Formula & Functional & Unrelaxed W_sep [J m⁻²] \\
\hline
monolayer GeS on CoSi2(110) & ML-r2SCAN+rVV10 & 1.81 \\
RuAl(110)/single-layer WS2 & ML-r2SCAN+rVV10 & 1.36 \\
NiTe2/single-layer MoTe2 & ML-r2SCAN+rVV10 & 0.31 \\
monolayer SnO on Fe(110) & ML-r2SCAN+rVV10 & 1.72 \\
Sb(01-12)/single-layer BiOI & ML-r2SCAN+rVV10 & 0.27 \\
Ni(111)/single-layer ZrS2 & ML-r2SCAN+rVV10 & 1.60 \\
Ir(110)/single-layer HfSe2 & ML-r2SCAN+rVV10 & 1.63 \\
monolayer HfSe2 on Au(110) & ML-r2SCAN+rVV10 & 0.74 \\
Sn(100)/single-layer PdS2 & ML-r2SCAN+rVV10 & 0.44 \\
Rh(111)/single-layer α-In2Se3 (octahedral In down) & ML-r2SCAN+rVV10 & 1.82 \\
ZrSiSe/single-layer MoTe2 & ML-r2SCAN+rVV10 & 0.31 \\
monolayer WSi2N4 on Mg(0001) & ML-r2SCAN+rVV10 & 0.21 \\